Output of a DFT surrogate for materials that may not exist (not first-principles results).

When PO_x-inserted amorphous SiO2/HfO2 is calculated with ML-r2SCAN meta-GGA (remark: a learned potential made the glass; this method failed a lab check; the HfO2 is largely crystalline), the ΔVt is -0.478 V.